Estimates, from a fitted model

Columns: ML-estimated mean atomic volume [Å³]; ML-estimated Debye temperature [K]
NdBa2Ta2BiO8, 16.17 310